Rough figures, taken from calculations and perturbed at random

[approximate HSE06] HfO2 (space group Pca21), C on O's site next to Mg on Hf's site (remark: C_O–Mg_Hf(-2) has rearranged away from the named sites; the host may rearrange around C_O–Mg_Hf(-2)): transition level ε(-2/-4) measured from the VBM = 3.99 eV